## PrFeOS₂(100) slab in Pnma, from the bulk band edges
ML-HSE06 results
remark: 4f levels left out
IP: 6.2 eV

## LiAlO₂ in P2₁/c
ML-r²SCAN results
heat of formation: -2.9 eV/atom